Surrogate-model predictions

ML-estimated r2SCAN gives migration of interstitial boron in LaAlO3 in R-3c (rhombohedral, charge +1) a hopping barrier for long-range diffusion of 1.61 eV.

ML-estimated r2SCAN gives Mo_Ag with a neighbouring V_Ag in Ag in Fm-3m (fcc) a kinetic barrier to long-range diffusion of 0.83 eV.

surrogate r2SCAN predicts that Mo(i) carrying total charge +3 in HfSiO4 (zircon-type) has a migration barrier of 0.99 eV.

surrogate r2SCAN predicts that the +2 state of diffusing Ge interstitials in BN (zinc-blende) has an activation energy for migration of 2.78 eV.

ML-predicted r2SCAN predicts that interstitial Cl atoms [-1] in MgO (rock-salt) has a migration enthalpy of 1.46 eV.

surrogate HSE06 predicts that vacancy-mediated Se_O (V_O partner) with charge +2 in θ-Al2O3 has a migration energy of 2.58 eV.

ML-predicted r2SCAN predicts that Ru-site H with an adjacent Ru vacancy in Ru in P63/mmc (hcp) has a migration barrier of 1.14 eV.

ML-estimated r2SCAN gives the +4 state of the Ni interstitial in tetragonal SrTiO3 a hopping barrier for long-range diffusion of 2.34 eV.

estimated r2SCAN gives diffusing Be interstitials in the +2 charge state in LiTaO3 in R3c (rhombohedral) a diffusion barrier of 1.05 eV.

estimated r2SCAN predicts that interstitial Au atoms, q = -1 in YOF in R-3m (rhombohedral) has a migration barrier of 1.37 eV.

ML-estimated HSE06 predicts that La migration by the vacancy mechanism in SiC in F-43m (3C, on Si's site, paired with a vacancy of Si, charge +3) has an energy barrier for diffusion (excluding formation) of 5.83 eV.

ML-r2SCAN gives Zn on interstitial sites with charge 0 in ZrSiO4 in I41/amd (zircon-type) an energy barrier for diffusion (excluding formation) of 0.34 eV.